Estimates, from a fitted model

# ML-estimated band gap [electronvolts]; ML-estimated linear thermal expansion coefficient [ppm/°C]; ML-estimated thermal conductivity [W/(cm K)]; ML-estimated formation enthalpy [eV/atom]
CsH₂I₃O₉ (space group P1) = 4.09, 30.5, 0.0078, -0.72
Na2WO3 = 1.55, 16.2, 0.053, -2.1
ZnSnN₁.₅₈P₀.₄₂ = 1.53, 7.1, 0.057, -0.22
K2Zn3Ge2S8 = 3.23, 16.3, 0.0145, -1.0
CdPSbSn = 0.50, 6.6, 0.0247, -0.11
Cu₂P₂PdO₇ = 2.43, 10.8, 0.0325, -1.7
SnGeSe = 0.73, 16.5, 0.0255, -0.24
DyInSe₂O₉ = 4.11, 12.7, 0.0224, -1.7
LiH2N0.4Cl0.6O3 = 4.79, 34.5, 0.0112, -1.0
KCr₀.₁As₀.₉O₂ = 2.54, 24.4, 0.0163, -1.8
B₀.₀₆C₀.₉₄ = 3.20, 4.0, 2.44, 0.03
K2ZrSe3 = 1.86, 23.9, 0.0118, -1.6
Na4Mg(SnSe3)2 = 1.98, 21.8, 0.0066, -1.0
Sr₂Os₂O₇ (space group Imma) = 0.28, 7.6, 0.0336, -2.0
Ag₃PS₃ = 2.38, 16.4, 0.00370, -0.23
TiSO = 1.18, 12.2, 0.0463, -2.3